Estimates, from a fitted model

For each compound: ML-estimated highest optical phonon frequency [cm-1]; ML-estimated coefficient of linear thermal expansion [10⁻⁶/K]
Ga2SeO6 (P42/mnm) is 874 7.5
Ga3Cl8 is 430 26
Sc2BrSiN3 is 949 8
HPbNO is 2977 19
SrCd4H8 is 1359 24
YNaSe2 is 201 18
Ba3Cu2S5 is 323 16
Al2MnNiS6 is 469 12
Cu3TeSe3Cl is 256 12
InAs0.12P0.88 is 327 4.8
K6Cr2Si6O7 is 855 20
EuMnMo2O8 is 918 6.9
Ba6CuTe4H2O20 is 1322 13
YV3O9 is 997 6.2
monoclinic CuK(SO4)2 (P21/c) is 1276 18
InSb4S8 is 343 17
In2CoSe4 is 248 10
MgGePb is 218 20
HfZnGa2N4 is 744 4.9
Rh2MnZn0.6Ca0.4O6 is 674 8
hexagonal CaFeGaO4 (P63) is 776 7.4
YAl3(BiO3)4 is 801 6.5
Lu6Zr2Si2O17 is 970 5.8
SiS3 is 653 19
Fe2MgTeO6 is 782 10
HoCa2RuO6 is 749 10
Sm2Li2Sn3 is 307 16
N2PdC2 is 2736 18
Hf3In2Ir2Se13 is 246 11
Si0.97Al0.03O1.984H0.019 is 1245 9
Rb3Zr2I9 is 186 34
Na3OF is 383 26